Estimates from a network trained on simulations for materials that may not exist:

ML-DD-r2SCANH with spin-orbit coupling run on SbVO5 in P4 finished: difference between the lowest direct and fundamental band gaps (E_dir − Eg) in DD-r2SCANH = 0.032 eV
ML-DD-r2SCANH with spin-orbit coupling run on AgCd2InSe4 in Cm finished: difference between the lowest direct and fundamental band gaps (E_dir − Eg) in DD-r2SCANH = 0.001 eV